Values estimated by a neural network

When Os on the Ba site (Os$_{\mathrm{Ba}}$) in barium osmium iridium oxide (Ba$_3$OsIr$_2$O$_9$) (P6$_3$/mmc, no. 194) (in the growth that favours it most) is calculated with ML-r2SCAN with HSE06 band edges (remark: further charges may be stable), the charge-state 0 formation energy (E$_F$ at the VB maximum) is 3.66 eV.
When a Dy atom occupying a Zn lattice site (Dy$_{\mathrm{Zn}}$) in ordered ZnSe$_{0.25}$S$_{0.75}$ (Pmn2$_1$, no. 31) (in the growth that favours it most) is calculated with ML-r2SCAN+rVV10 with HSE06 band edges (remark: further charges may be stable), the charge-state 0 formation energy (E$_F$ at the VB maximum) is 2.50 eV.